Q: What does ML-RPBE give for Ca₃FN (221) in Pm-3m, cubic?
A: The adsorption energy of atomic hydrogen at the GGA-RPBE level is -0.76 eV.

Task: estimate the ML-r2SCAN meta-GGA result for the (11-20) surface of K5Mg2O6 in P-31m.
Answer: r2SCAN-calculated adsorption energy E_ads for NH₃ -1.27 eV

Q: What does ML-RPBE give for HgAl₂Se₂ (01-15) in R-3m, rhombohedral?
A: The adsorption energy of atomic hydrogen at the GGA-RPBE level is 0.35 eV.

Q: What does ML-RPBE give for Fe₄Cu₃NiSn₄ (001) in Cmcm, orthorhombic?
A: The CO adsorption energy using the revised PBE functional of Hammer, Hansen and Nørskov is -1.23 eV.

Task: estimate the ML-r2SCAN meta-GGA result for the (0001) surface of AgBiS2 in R-3m.
Answer: r²SCAN ΔE_ads(S) 0.78 eV

Q: What does an ML model of the study of adsorption in HSE06+D4 (starting from r2SCAN+rVV10's structures) give for Mn₈Ge (211) in Fm-3m, cubic?
A: The HSE06+D4 adsorption energy of oxygen is -1.66 eV.

Task: estimate the ML model of the study of adsorption in HSE06+D4 (starting from r2SCAN+rVV10's structures) result for the (001) surface of NiSn5Se4 in I4/mmm.
Answer: ΔE_ads(CO) at the HSE06-D4 level -0.21 eV

Task: estimate the ML-r2SCAN meta-GGA result for Cu₂NiAs (010) in Pmn2₁, orthorhombic.
Answer: r2SCAN-calculated adsorption energy E_ads for NH₃ -0.73 eV

Task: estimate the ML-r2SCAN meta-GGA result for the (001) surface of MgMnFe2C in P4/mmm.
Answer: r²SCAN ΔE_ads(H) -0.55 eV

Task: estimate the ML model of the study of adsorption in HSE06+D4 (starting from r2SCAN's structures) result for CuZn₅ (131) in Cmmm, orthorhombic.
Answer: HSE06+D4 adsorption energy of hydrogen 0.10 eV

Task: estimate the ML-RPBE result for Y₂Pt₂Si (001) in P4/mmm, tetragonal.
Answer: OH adsorption energy using the revised PBE functional of Hammer, Hansen and Nørskov -1.63 eV

Task: estimate the ML-RPBE result for SrRu₆O₁₂ (100) in P4/n, tetragonal.
Answer: adsorption energy of atomic hydrogen at the GGA-RPBE level -0.84 eV

Task: estimate the ML model of the study of adsorption in HSE06+D4 (starting from r2SCAN's structures) result for CaNd₂Se₄ (001) in Pnma, orthorhombic.
Answer: HSE06+D4 adsorption energy of sulfur 0.00 eV

Q: What does ML-RPBE give for Nb₃AlFeRh₉W (-111) in P-1, triclinic?
A: The adsorption energy of atomic chlorine at the GGA-RPBE level is -1.63 eV.

Q: What does ML-RPBE give for the (010) surface of Bi2Mo3O12 in P2221?
A: The adsorption energy of atomic carbon at the GGA-RPBE level is 4.65 eV.

Task: estimate the ML-r2SCAN meta-GGA result for Er₂Rh₃Ir (0001) in R-3m, rhombohedral.
Answer: r2SCAN-calculated adsorption energy E_ads for H₂O -1.11 eV

Task: estimate the ML-r2SCAN meta-GGA result for the (021) surface of BaPt2ZnSb in P21/m.
Answer: r2SCAN-calculated adsorption energy E_ads for OOH 2.48 eV

Q: What does an ML model of the study of adsorption in HSE06 (starting from r2SCAN's structures) give for the (0001) surface of Dy3CuSnS7 in P63/mcm?
A: The E_ads of CO (HSE06) is -0.55 eV.

Q: What does an ML model of the study of adsorption in HSE06 (starting from r2SCAN+rVV10's structures) give for ordered HgSn₀.₅Ge₀.₅N₂ (010) in Pmn2₁, orthorhombic?
A: The energy of oxygen adsorption with the Heyd–Scuseria–Ernzerhof (HSE06) functional is 2.67 eV.

Q: What does ML-r2SCAN meta-GGA give for HfFeV₄ (111) in F-43m, cubic?
A: The r²SCAN ΔE_ads(F) is -2.80 eV.

Task: estimate the ML-RPBE result for Cs₇Ag₃ (10-10) in P-3m1, trigonal.
Answer: adsorption energy of atomic carbon at the GGA-RPBE level 4.09 eV

Task: estimate the ML-RPBE result for Mg₂Zn₉CdTe₈Se₄ (010) in P-1, triclinic.
Answer: adsorption energy of atomic hydrogen at the GGA-RPBE level 1.46 eV

Q: What does ML-RPBE give for Ni₂HfP (101) in Pnma, orthorhombic?
A: The adsorption energy of atomic sulfur at the GGA-RPBE level is -2.32 eV.

Task: estimate the ML model of the study of adsorption in HSE06+D4 (starting from r2SCAN's structures) result for CoZnB (111) in Pnma, orthorhombic.
Answer: ΔE_ads(HCOO) at the HSE06-D4 level -2.26 eV